Estimates, from a fitted model

Columns: ML-estimated band gap [eV]; ML-estimated energy of formation [eV/at.]
CaPdO2: 1.36, -1.99
RhTi0.8V0.2BrO3: 1.26, -1.87
Al0.71In0.29N: 3.75, -1.15
P0.9Si0.1: 1.54, -0.12
Cs0.7In0.8Sn0.3Te2: 1.21, -0.70
Nb6TaP3O25: 3.64, -2.76
MgGeS0.6N1.4: 3.33, -0.83
TlHg3As2Br3: 1.74, -0.44
LiMgP0.59V0.41O4: 3.58, -2.76
CrP2S7O2: 1.84, -0.75
EuHgSiS4: 2.47, -1.22
NaNb2NdO7: 3.64, -3.06
Ca3Dy2Al2O9: 5.96, -3.57
Li2Be4Co4O11: 2.02, -2.08
EuO12: 2.34, -0.52
KYSiS4: 3.63, -1.66